Rough figures, taken from calculations and perturbed at random.

The approximate r2SCAN with HSE06 band edges value of the Schottky barrier to the valence band for a Ti₂Ga contact on AlGaN₂(0001) (remark: this method failed its lab check) is 3.94 eV.
The short answer is that the approximate r2SCAN barrier to migration along, but not necessarily only along, [0 0 1] for V_N-mediated C_N diffusion in trisilicon tetranitride (Si₃N₄) (P6₃/m, β-phase, neutral) (remark: In r2SCAN a form with the empty site further from the guest, or the host further rearranged, lies up to 0.4 eV below the lowest compact form; The program warned of excitonic_instability at the lowest form or on the highest hop, so an electronic state may not be the lowest; At the highest saddle the closed shell isn't the lowest electronic state) is about 4.8 eV.
We consider the Ge-for-Ga or Ge-for-In substitution at the heterointerface of In₀.₅Ga₀.₅As on (001)-oriented InP (1.43×10¹⁴ per cm²), for which the approximate HSE06 E(In site, bulk InP) − E(main interface site) is 0.18 eV.
We consider Zr migration by the vacancy mechanism in W (Im-3m, bcc, on W's site, paired with a vacancy of W), for which the approximate r2SCAN Q_d is about 5.12 eV.
For the site energy inside Si₀.₇₅Ge₀.₂₅ with respect to that inside Si for As in place of Ge or Si at the interface of Si0.75Ge0.25 on Si(110) (1.19×10¹⁴ per cm²) (remark: the alloy is an ordered stand-in), the approximate HSE06 value is 0.1 eV.
The upper-bound estimate of the three-dimensional migration energy barrier obtained with approximate r2SCAN for ruthenium diffusing interstitially in aluminium nitride (AlN) (+1 charge state, unpaired electrons: 1) (remark: r2SCAN's barrier changed by +0.38 eV from the smaller supercell to the larger, so it may not be converged in the cell's size; The lowest form's or the saddle's largest moves, in the smaller cell and then in HSE06, add up to over 0.8 Å, so HSE06's value is less sure) is 2.7 eV.
The grain boundary segregation free energy that approximate r2SCAN assigns to the Cu(Cd) alloy at 700 K is -0.59 eV.
Next is a (20-23) GB in Ru with O inserted in interstice 3, where approximate r2SCAN puts the energy of segregation per defect at about -1.3 eV.
At the approximate PBE0 level, the (0/2-) charge transition level above the VBM for an oxygen divacancy (V_O–V_O) in ferroelectric orthorhombic hafnium dioxide is about 5.60 eV.
Approximate HSE06+SOC predicts the valence band step from In₀.₃₇₅Ga₀.₆₂₅P to In₀.₃₇₅Al₀.₅Ga₀.₁₂₅P for In0.375Al0.5Ga0.125P/In0.375Ga0.625P on GaAs0.5P0.5(001) to be -0.39 eV.
For a system consisting of the iron–indium complex (Fe_Ga–In_Ga) in monoclinic gallia, the approximate HSE06 (0/-) charge transition level above the VBM is about 3.7 eV.
If approximate r2SCAN is used for a-HfO₂ with a largely disordered Pd₃Ba overlayer (remark: a learned potential made the glass), the resulting unrelaxed W_ad is about 2.14 J m-2.
Method: approximate HSE06; property: interfacial segregation energy relative to bulk Si₀.₅Ge₀.₅; structure: substitutional Tl on Ge or Si sites at the Si₀.₅Ge₀.₅/Si(111) interface (1.95×10¹⁴ per cm²) (remark: the alloy is an ordered stand-in); value: -0.02 eV.
With exchange and correlation described by approximate r2SCAN, the (-/4-) charge transition level above the VBM for the lanthanum–tantalum complex (La_Zr–Ta_Hf) in hafnium zirconate (HfZrO₄) (Pc, an ordered alloy) (remark: some electrons of La_Zr–Ta_Hf(-4) may be the host's own) is 4.49 eV.
The approximate r2SCAN functional places the relative energy when substituting for Ge in the bulk-like region of Ge (main interface site = 0) for Sn in place of Ge or Si at the interface of Ge on Si(001) (1.69×10¹⁴ per cm²) at 0.00 eV.
System: the Ge-for-Al or Ge-for-Ga substitution at the heterointerface of Al₀.₂₅Ga₀.₇₅N on (0001)-oriented GaN (2.85×10¹⁴ per cm²); functional: approximate HSE06; interfacial segregation energy relative to bulk GaN: about 0.04 eV.
Using approximate r2SCAN, we find that the interfacial segregation energy relative to bulk GaAs for Ge in place of Ga or In at the interface of In0.5Ga0.5P on GaAs(001) (0.78×10¹⁴ per cm²) is -0.06 eV.
For the In₀.₇₅Al₀.₂₅P/aluminum arsenide heterojunction on GaAs(001), approximate HSE06+SOC gives the conduction band step from In₀.₇₅Al₀.₂₅P to AlAs as 0.1 eV.
